Output of a DFT surrogate for materials that may not exist:

ML-r2SCAN+rVV10 run on TeNb2S6 (C2/m), (40-1) surface finished: specific surface energy = 0.2 J/m^2
ML-r2SCAN meta-GGA run on GdCuHo7Zn7Se8N8(010) surface (#8) finished: specific surface energy = 1.1 J/m^2